Learned estimates of DFT results (not calculations)

Calculations on a-Ga33Sb26Si9Te32 with ML-r2SCAN+D3 (remark: a learned potential made the glass) yield a formation energy per atom of -0.12 eV/atom.

With ML-DFT (r2SCAN), we obtain for amorphous Si79Ta15Al6 oxide (remark: a learned potential made the glass) a formation energy per atom of -2.93 eV/atom.

With ML-DFT (r2SCAN), we obtain for a-Sr0.38Ta0.34Si0.16Al0.12O1.73 (remark: a learned potential made the glass) a formation energy per atom of -3.15 eV/atom.

With ML-DFT (r2SCAN), we obtain for a-Si0.65Sr0.31Y0.04O1.67 (remark: a learned potential made the glass) a formation energy per atom of -3.10 eV/atom.

With ML-r2SCAN+D3, we obtain for a-As39Ge20Se41 (remark: a learned potential made the glass) a formation energy per atom of -0.03 eV/atom.

With ML-r2SCAN+D3, we obtain for a-Ga13Sb22Se49Te16 (remark: a learned potential made the glass) a formation energy per atom of -0.25 eV/atom.

With ML-DFT (r2SCAN), we obtain for a-SiAlYOxNy (Si:Al:Y = 56:25:19, O:N = 66:34) (remark: a learned potential made the glass) a formation energy per atom of -2.44 eV/atom.

Calculations on a-Ge19Se23Te58 with ML-r2SCAN+D3 (remark: a learned potential made the glass) yield a formation energy per atom of 0.01 eV/atom.

With ML-DFT (r2SCAN), we obtain for a-SiYOxNy (Si:Y = 74:26, O:N = 94:6) (remark: a learned potential made the glass) a formation energy per atom of -3.00 eV/atom.

Calculations on amorphous Al80Si12Sr8 oxide with ML-DFT (r2SCAN) (remark: a learned potential made the glass) yield a formation energy per atom of -3.12 eV/atom.

With ML-DFT (r2SCAN), we obtain for a-Ta0.56Si0.26Mg0.18O2.1 (remark: a learned potential made the glass) a formation energy per atom of -2.94 eV/atom.

With ML-DFT (r2SCAN), we obtain for a-SiYTaOxNy (Si:Y:Ta = 45:29:26, O:N = 75:25) (remark: a learned potential made the glass) a formation energy per atom of -2.66 eV/atom.

Calculations on a-SiAlTiOxNy (Si:Al:Ti = 72:15:13, O:N = 70:30) with ML-DFT (r2SCAN) (remark: a learned potential made the glass) yield a formation energy per atom of -2.32 eV/atom.

Calculations on a-Ge15Si5Te80 with ML-r2SCAN+D3 (remark: a learned potential made the glass) yield a formation energy per atom of 0.08 eV/atom.

Calculations on a-Sb10Se72Si7Te11 with ML-r2SCAN+D3 (remark: a learned potential made the glass) yield a formation energy per atom of -0.07 eV/atom.

Calculations on amorphous As50S50 with ML-r2SCAN+D3 (remark: a learned potential made the glass) yield a formation energy per atom of -0.03 eV/atom.

Calculations on amorphous Si73Al23Ti4 oxide with ML-DFT (r2SCAN) (remark: a learned potential made the glass) yield a formation energy per atom of -2.95 eV/atom.

Calculations on a-SiTaYOxNy (Si:Ta:Y = 46:33:21, O:N = 70:30) with ML-DFT (r2SCAN) (remark: a learned potential made the glass) yield a formation energy per atom of -2.48 eV/atom.

With ML-DFT (r2SCAN), we obtain for a-Y0.45Mg0.34Si0.21O1.435 (remark: a learned potential made the glass) a formation energy per atom of -3.33 eV/atom.

With ML-DFT (r2SCAN), we obtain for amorphous Si58Y29Sc13 oxynitride with 14% N (remark: a learned potential made the glass) a formation energy per atom of -2.99 eV/atom.

With ML-r2SCAN+D3, we obtain for a-As67Se33 (remark: a learned potential made the glass) a formation energy per atom of 0.06 eV/atom.

Calculations on a-SiMgOxNy (Si:Mg = 90:10, O:N = 93:7) with ML-DFT (r2SCAN) (remark: a learned potential made the glass) yield a formation energy per atom of -2.74 eV/atom.

Calculations on amorphous Ge32As11Se57 with ML-r2SCAN+D3 (remark: a learned potential made the glass) yield a formation energy per atom of -0.13 eV/atom.

With ML-DFT (r2SCAN), we obtain for a-Al0.39Y0.33Si0.21Sr0.07O1.57 (remark: a learned potential made the glass) a formation energy per atom of -3.35 eV/atom.